Estimated by a model fitted to DFT

ML-HSE06 run on SiGe, ordered as zinc blende (the real alloy is random), nearest-neighbor pair of N in place of one Ge atom and B replacing a Ge atom finished: E_B (neutral) = 0.57 eV
ML-HSE06 run on 4H-SiC, F on C's site next to Lu on Si's site finished: binding energy of the pair in charge state +1 = 2.91 eV
ML-predicted HSE06 run on HfO2 (Pca21), complex of La replacing a Hf atom and Lu at a Hf site finished: complex binding energy for total charge -2 = -0.13 eV
ML-predicted HSE06 run on monoclinic ZrO2, Te-on-O substitution next to the Mg_Zr substitutional defect finished: fixed-charge binding energy for Mg_Zr(-2) + Te_O(+2) → Mg_Zr–Te_O(0) = 2.3 eV
ML-HSE06 run on HfZrO4 (Pc), 1NN complex of P on the Zr sublattice with one Sr atom in place of a host Zr atom, an ordered alloy finished: binding energy (positive if they attract) (P_Zr(-1) + Sr_Zr(-2) → P_Zr–Sr_Zr(-3)) = 0.22 eV
ML-HSE06 run on h-BN (P63/mmc), nearest-neighbor pair of Ti in place of one B atom and La at a B site finished: binding energy (positive if they attract) (between neutral defects) = 0.86 eV
ML-estimated HSE06 run on bulk 2H-MoS2, nearest-neighbour configuration of one Ca atom in place of a host Mo atom and Se on the S sublattice finished: binding energy with the Fermi level at the valence band's top = 0.24 eV
ML-predicted HSE06 run on α-Al2O3, As_O-As_O complex finished: binding energy of the pair in charge state +4 = 1.69 eV
ML-predicted HSE06 run on diamond cubic Si (Fd-3m), nearest-neighbor pair of zinc substituting for silicon and an iodine atom occupying a silicon site finished: binding energy (positive if they attract) (Fermi level at the conduction band's bottom) = 1.96 eV
ML-HSE06 run on InGaZnO4 (P2/m), 1NN complex of W occupying one In site with La substituting for In, an ordered alloy finished: neutral binding energy = 0.15 eV
estimated HSE06 run on ZB GaAs, 1NN complex of a single Sn atom replacing Ga with one Ba atom in place of a host Ga atom finished: E_B (neutral) = 1.31 eV
surrogate HSE06 run on zinc-blende InP, Be_In-Sb_In complex finished: binding energy (Fermi level at the conduction band's bottom) = 0.34 eV
ML-estimated HSE06 run on diamond-cubic Ge (Fd-3m), Cu_i-H_i pair finished: equilibrium binding energy at mid-gap = 0.85 eV
ML-HSE06 run on bixbyite In2O3, B on In's site next to C on O's site finished: neutral binding energy = 2.04 eV
ML-estimated HSE06 run on alpha-quartz SiO2 (P3221), V_Si-H_i pair finished: binding energy (positive if they attract) (between neutral defects) = 4.84 eV
surrogate HSE06 run on β-Ga2O3 (C2/m), Se_O-F_i complex finished: binding energy for all-neutral constituents = 0.75 eV